Estimated by a model fitted to DFT

Compound, Functional, Remark, Work of separation [J/m²]
trigonal SiO2(01-11) grown on zinc-blende AlSb(110), ML-r2SCAN+rVV10, -, 0.8
fcc Au(111) grown on bcc Ta(110), ML-r2SCAN+rVV10, -, 4.09
orthorhombic Ag2BaSnS4(010) grown on tetragonal TlInSe2(100), ML-r2SCAN+rVV10, -, 0.68
cubic C(110) grown on rhombohedral B(11-20), ML-r2SCAN+rVV10, -, 3.9
cubic GaP(100) grown on rhombohedral NaErS2(10-14), ML-r2SCAN+rVV10, -, 0.87
fcc Pt(100) grown on chalcopyrite MgGeAs2(001), ML-r2SCAN+rVV10, this method failed a lab check: work of separation, 3.29
tetragonal CuAu(110) grown on tetragonal BiOCl(001), ML-r2SCAN+rVV10, this method failed a lab check: work of separation, 0.42
AgMg(110) on a CaF2(111) (fluorite type) substrate, ML-r2SCAN+rVV10, this method failed a lab check: a work of adhesion's change between two substrates, 0.56
P63/mmc Ti2AlC(0001) on Pnma Ru4Si3(001), ML-r2SCAN+rVV10, -, 4.91
tetragonal MoO2(100) grown on α-SnWO4(010), ML-r2SCAN+rVV10, this method failed a lab check: work of separation, 0.54
tetragonal TiAlN2(110) [rock salt (100)] grown on orthorhombic Sr2In2O5(100), ML-r2SCAN+rVV10, this method failed a lab check: work of separation, 2.2
cubic ZnS(100) grown on monoclinic BiO2(100), ML-r2SCAN+rVV10, -, 1.43
B2 ErMg(100) grown on hexagonal LaGa2(10-12), ML-r2SCAN+rVV10, -, 2.42
hexagonal MoN(10-10) grown on cubic IrP3(100), ML-r2SCAN+rVV10, this method failed a lab check: work of separation, 2.56
trigonal Co2AlSi2(01-11) grown on B2 TbMg(100), ML-r2SCAN+rVV10, -, 3.05
tetragonal Mo3B2(100) grown on triclinic Fe3Al2Si3(001), ML-r2SCAN+rVV10, this method failed a lab check: work of separation, 5.46
hexagonal ZrB2(10-11) grown on rhombohedral MgCN2(01-12), ML-r2SCAN+rVV10, this method failed a lab check: work of separation, 0.82
Fm-3m Ag(111) on Pbam Bi2Al4O9(010), ML-r2SCAN+rVV10, this method failed a lab check: work of separation, 0.34
tetragonal Hf3Si2(100) grown on rhombohedral SbI3(10-11), ML-r2SCAN+rVV10, this method failed a lab check: work of separation, 2.59
orthorhombic Co2Si(101) grown on orthorhombic Nb2B3(010), ML-r2SCAN+rVV10, -, 4.98
hexagonal Tb(0001) grown on WC-type ZrTe(11-20), ML-r2SCAN+rVV10, -, 2.16
Ni(001) on a Ni2Si(101) (Co2Si type) substrate, ML-r2SCAN+rVV10, "this method has passed no lab check, and failed one on pairs that react", 4.44
rhombohedral Bi(0001) grown on trigonal SrMg2As2(0001), ML-r2SCAN+rVV10, this method failed a lab check: work of separation, 0.55
hexagonal AuSn(0001) grown on rhombohedral B6P(10-11), ML-r2SCAN+rVV10, this method failed a lab check: work of separation, 2.44